Surrogate-model predictions

bixbyite Sc2O3, V_Sc-V_Sc pair by estimated HSE06 -> reaction energy gain for v_Sc(-3) + v_Sc(0) → v_Sc–v_Sc(-3) 1.05 eV
zircon-type ZrSiO4, empty O lattice site next to the Ga-on-Si substitution by ML-HSE06 (remark: shallow levels aren't counted) -> +1/-1 transition level relative to the CBM (downward) 2.77 eV
BN in F-43m, migration of interstitial Pd, zinc-blende, charge +1 by surrogate r2SCAN -> migration barrier 1.17 eV
zircon-type HfSiO4, Be at a Si site paired with Si on the Hf site by ML-predicted HSE06 -> binding energy of the neutral pair 1.29 eV